Estimates, from a fitted model

# ML-estimated refractive index
Rb2In2BI3Br8 = 1.85
N6SnSr7 = 2.41
Cs2Ga2Nb2O15S2 = 1.75
LiNaO4Se (space group Pnma, No. 62) = 1.55
Ba3H7Li = 2.04
C2MgO6Sr (space group R-3c, No. 167) = 1.63
F4PdSr = 1.53
Ti0.96Zn0.04O2 = 2.53
LiMo2O8Sc = 2.05
K2O3Se = 1.59
CaZn(TiO3)2 = 2.28
Cd2O12Tl2W3 = 2.05
TlIO2Pt2 = 2.99
F6NaRb2Ti = 1.43
Na0.2K0.8In3Cr2O14H6 = 1.84
Hg2MgSb2 = 4.38